Neural-network predictions for possibly hypothetical materials (not simulated directly).

[ML-DFT (r2SCAN)] Cs4PuS4 [I-4]: bulk modulus = 17.0 GPa
[ML-r²SCAN+rVV10 with HSE06 band edges] BaSrTi2O6 (110) [perovskite (100)] on top of Bi2SiO5 (100): valence offset (film less substrate) = 0.21 eV
[ML-HSE06 + spin-orbit coupling] AlAsP (P content 25%)/InAlP (In content 25%) interface (substrate: Al0.25Ga0.75P(001)) (remark: this method failed a lab check): electron barrier from the first layer into the second = 0.03 eV
[ML-DFT (r2SCAN)] Ru [P6_3/mmc], dilute solid solution of zirconium: heat of solution from its element = -0.27 eV
[ML-r²SCAN+rVV10] K2BaMo2O8 [R3m]: shear modulus = 19.6 GPa
[ML-r²SCANh] SrCaAl4O8 [P6_3]: static permittivity = 10.1
[ML-r²SCAN+rVV10] Ir (100)/ML α-In2Se3 (tetrahedral In down) contact: unrelaxed work of separation = 2.89 J/m²
[ML-DFT (r2SCAN)] Th2Te3O11 [R32]: predicted band gap = 3.35 eV